| Crystal | Symmetry | Theory | Remark | Result |
|---|---|---|---|---|
| TiAl deposited on AlGaAs<sub>2</sub> (110) | - | ML-r2SCAN | - | interface energy 0.59 J/m² |
| Mo<sub>15</sub>Sn<sub>2</sub>Bi<sub>2</sub>(104) | #123 | ML-r2SCAN | - | work function 4.36 eV |
| interface of CdMgS (Cd content 93.75%) with AlAsP (P content 93.75%), (001) orientation, at the in-plane lattice constant of InP | - | ML-HSE06+SOC | this method failed a lab check | electron barrier from the first layer into the second 0.31 eV |
| Hf<sub>3</sub>Si<sub>2</sub> deposited on BP (110) | - | ML-r2SCAN | - | interface energy 1.29 J/m² |
| Mg2Nb3VN6 | P63/mcm | ML-r2SCAN | - | plasma energy in r2SCAN 0.81 eV |
| ErPt<sub>3</sub> deposited on Cd<sub>2</sub>SeTe (001) | - | ML-r2SCAN | - | interface energy 0.49 J/m² |
| CaSrSbCl | #166 | ML-r2SCAN+rVV10 | - | formation energy -1.86 eV/atom |
| LiScCd<sub>2</sub>S<sub>2</sub>O<sub>2</sub> | #11 | ML-r2SCAN | - | predicted band gap 2.19 eV |